Q: What does ML-r2SCAN+rVV10 give for orthorhombic Pt3Ge2(100) grown on rhombohedral GeSb2Te4(0001) (remark: this method failed a lab check)?
A: The separation work is 1.2 J m-2.

Task: estimate the ML-r2SCAN+rVV10 result for pyrochlore Gd2Ti2O7(100) grown on rhombohedral RbLuO2(10-14) (remark: this method failed a lab check).
Answer: separation work 1.4 J m-2